Properties predicted by machine learning for possibly hypothetical materials (not simulated directly):

Cu2Sb on top of Si(100) by ML-r²SCAN with HSE06 band edges (remark: this method failed a lab check) => electron Schottky barrier 0.47 eV
NbZn3 on top of 4H-SiC(0001) by ML-r²SCAN with HSE06 band edges (remark: this method failed a lab check) => electron Schottky barrier 1.25 eV
Sc5Si3 on diamond(110) by ML-r²SCAN with HSE06 band edges (remark: this method failed a lab check) => electron Schottky barrier 4.27 eV
AuCu3 on top of Si(111), with interfacial S by ML-r²SCAN with HSE06 band edges (remark: this method failed a lab check) => electron Schottky barrier 0.53 eV
TaNi2Ga on top of SiGe(100) by ML-r²SCAN with HSE06 band edges (remark: this method failed a lab check) => electron Schottky barrier 0.63 eV
Be on SiGe(001) by ML-r²SCAN with HSE06 band edges (remark: this method failed a lab check) => electron Schottky barrier 0.66 eV
GdSi on diamond(110) by ML-r²SCAN with HSE06 band edges (remark: this method failed a lab check; 4f levels left out) => electron Schottky barrier 4.16 eV
Zr3Cu4Si2 on Si(110) by ML-r²SCAN with HSE06 band edges (remark: this method failed a lab check) => electron Schottky barrier 0.28 eV
VSn2 on top of N-terminated diamond(100) by ML-r²SCAN with HSE06 band edges (remark: this method failed a lab check) => electron Schottky barrier 3.32 eV
ScNiGa2 on top of BAs(001) by ML-r²SCAN with HSE06 band edges (remark: this method failed a lab check) => electron Schottky barrier 1.07 eV
ScGa2 on Si(110), with segregated As by ML-r²SCAN with HSE06 band edges (remark: this method failed a lab check) => electron Schottky barrier 0.26 eV
RuAl on top of 4H-SiC(000-1) by ML-r²SCAN with HSE06 band edges (remark: this method failed a lab check) => electron Schottky barrier 2.08 eV
YZn12 on 6H-SiC(0001) by ML-r²SCAN with HSE06 band edges (remark: this method failed a lab check) => electron Schottky barrier 1.18 eV
Au2Pb on top of InAs(100) by ML-r²SCAN with HSE06 band edges (remark: this method failed a lab check) => electron Schottky barrier -0.31 eV
VNi3 on top of Si(100) by ML-r²SCAN with HSE06 band edges (remark: this method failed a lab check) => electron Schottky barrier 0.55 eV
CoSi2 on H-terminated diamond(111) by ML-r²SCAN with HSE06 band edges (remark: this method failed a lab check) => electron Schottky barrier 4.83 eV
IrTe2 on AlAs(001) by ML-r²SCAN with HSE06 band edges (remark: this method failed a lab check) => electron Schottky barrier 1.04 eV
AuAl2 on top of GaN(0001) by ML-r²SCAN with HSE06 band edges (remark: this method failed a lab check) => electron Schottky barrier 0.50 eV
Ta2Co on SiGe(110) by ML-r²SCAN with HSE06 band edges (remark: this method failed a lab check) => electron Schottky barrier 0.65 eV
Zr2Si on top of CdTe(110) by ML-r²SCAN with HSE06 band edges (remark: this method failed a lab check) => electron Schottky barrier -0.02 eV
Ta2AlC on Ge(111) by ML-r²SCAN with HSE06 band edges (remark: this method failed a lab check) => electron Schottky barrier 0.48 eV
AgZn on top of ZnO(10-10) by ML-r²SCAN with HSE06 band edges (remark: this method failed a lab check) => electron Schottky barrier 0.07 eV
BeCo on SiGe(001) by ML-r²SCAN with HSE06 band edges (remark: this method failed a lab check) => electron Schottky barrier 0.68 eV
PtAl2 on top of InAs(110) by ML-r²SCAN with HSE06 band edges (remark: this method failed a lab check) => electron Schottky barrier -0.44 eV
Ta on top of AlN(0001) by ML-r²SCAN with HSE06 band edges (remark: this method failed a lab check) => electron Schottky barrier 2.75 eV
ScRh on GaN(10-10) by ML-r²SCAN with HSE06 band edges (remark: this method failed a lab check) => electron Schottky barrier 0.63 eV
Y on top of 3C-SiC(100) by ML-r²SCAN with HSE06 band edges (remark: this method failed a lab check) => electron Schottky barrier 0.42 eV
YZn3 on top of Si(110), with interfacial Sb by ML-r²SCAN with HSE06 band edges (remark: this method failed a lab check) => electron Schottky barrier 0.29 eV
Nb4N5 on top of Si(100), with interfacial Cl by ML-r²SCAN with HSE06 band edges (remark: this method failed a lab check) => electron Schottky barrier 0.62 eV
VRh3 on top of GaAs(110) by ML-r²SCAN with HSE06 band edges (remark: this method failed a lab check) => electron Schottky barrier 0.60 eV
Hf5Si3 on Ga2AsSb(001) by ML-r²SCAN with HSE06 band edges (remark: this method failed a lab check) => electron Schottky barrier 0.13 eV
Mg2Cu on top of Ge(110) by ML-r²SCAN with HSE06 band edges (remark: this method failed a lab check) => electron Schottky barrier 0.58 eV